Estimated by a model fitted to DFT

{"compound": "polar orthorhombic HfO2", "system": "one In atom in place of a host Hf atom immediately neighbouring one Ti atom in place of a host Hf atom", "method": "surrogate HSE06", "energy lowering upon pairing, In_Hf(-1) + Ti_Hf(-2) → In_Hf–Ti_Hf(-3) [eV]": -0.24}
{"compound": "Hf0.5Zr0.5O2 in hafnia's polar orthorhombic form, with Hf and Zr in alternate (001) planes", "system": "extra, interstitial Na atom beside In replacing a Zr atom", "method": "ML-HSE06", "equilibrium binding energy at mid-gap [eV]": 0.38}
{"compound": "monoclinic ZrO2", "system": "single Ga atom replacing Zr in the first coordination shell of one In atom in place of a host Zr atom", "method": "surrogate HSE06", "reaction energy gain for Ga_Zr(+1) + In_Zr(0) → Ga_Zr–In_Zr(+1) [eV]": 1.3}
{"compound": "α-Al2O3", "space_group": "R-3c", "system": "substitutional boron on the aluminum sublattice next to tin in place of one aluminum atom", "method": "estimated HSE06", "binding energy (positive if they attract) (between neutral defects) [eV]": 0.63}
{"compound": "orthorhombic Si2N2O", "system": "Be on the Si sublattice in the first coordination shell of one Se atom in place of a host O atom", "method": "surrogate HSE06", "binding energy associated with Be_Si(-1) + Se_O(0) → Be_Si–Se_O(-1) [eV]": 2.21}
{"compound": "crystalline InGaZnO4, with Ga and Zn ordered in rows", "system": "nearest-neighbor pair of a beryllium atom occupying a zinc site and boron in place of one zinc atom", "method": "ML-predicted HSE06", "binding energy associated with B_Zn(+1) + Be_Zn(0) → B_Zn–Be_Zn(+1) [eV]": 0.12}
{"compound": "beta-Si3N4", "system": "one Te atom in place of a host N atom immediately neighbouring interstitial O", "method": "surrogate HSE06", "equilibrium binding energy at mid-gap [eV]": 2.23}
{"compound": "diamond-cubic Ge", "space_group": "Fd-3m", "system": "nearest-neighbour configuration of Bi occupying one Ge site and a vacancy on the Ge sublattice", "method": "estimated HSE06", "energy gain upon Bi_Ge(+1) + v_Ge(-2) → Bi_Ge–v_Ge(-1) [eV]": 1.48}